Estimates for ideal, clean interfaces

ML-estimated r2SCAN+rVV10 predicts that lead(001) on ruthenium dioxide (100) (rutile type) (remark: this method has passed no lab check, and failed one on pairs that react) has a work of separation of 1.2 J/m².
ML-estimated r2SCAN+rVV10 gives KLaO₂(101̄4) [R3̄m] on a SrZn₂As₂(0001) [P3̄m1] substrate a work of separation of 0.8 J/m².
ML-estimated r2SCAN+rVV10 predicts that P3121 Se(10-10) on C2/c MgGeO3(110) has a work of separation of 0.3 J/m².
ML-estimated r2SCAN+rVV10 gives Fm-3m Rh(111) on I4/m Nb5Se4(100) a work of separation of 2 J/m².
ML-estimated r2SCAN+rVV10 predicts that ZrPtGe(001) [Pnma] on a Pd₃Sn(110) [Pm3̄m] substrate has a work of separation of 3.3 J/m².
ML-estimated r2SCAN+rVV10 gives scandium diboride (101̄1) [P6/mmm] on a nickel monoaluminide (110) [Pm3̄m] substrate a work of separation of 3.2 J/m².
ML-estimated r2SCAN+rVV10 predicts that dititanium oxide (101̄0) [P3̄m1] on a Ba₅Nb₄O₁₅(0001) [P3̄m1] substrate (remark: this method failed a lab check: work of separation) has a work of separation of 2.3 J/m².
ML-estimated r2SCAN+rVV10 gives tantalum diboride (101̄2) [P6/mmm] on a zinc tin antimonide (100) [I4̄2d] substrate (remark: this method failed a lab check: work of separation) a work of separation of 1.9 J/m².
ML-estimated r2SCAN+rVV10 predicts that trimolybdenum silicide (110) [Pm3̄n] on a barium titanate (100) [P4mm] substrate (remark: this method failed a lab check: work of separation) has a work of separation of 2.7 J/m².
ML-estimated r2SCAN+rVV10 gives terbium phosphate (100) [I4₁/amd] on a zirconium silicate (100) [I4₁/amd] substrate a work of separation of 2.1 J/m².
ML-estimated r2SCAN+rVV10 gives yttrium phosphate (100) [I4₁/amd] on an AgScSe₂(0001) [P3̄m1] substrate a work of separation of 0.5 J/m².
ML-estimated r2SCAN+rVV10 predicts that pentatungsten trisilicide (101) [I4/mcm] on a manganese sulfide (100) [Fm3̄m] substrate (remark: this method failed a lab check: work of separation) has a work of separation of 1.8 J/m².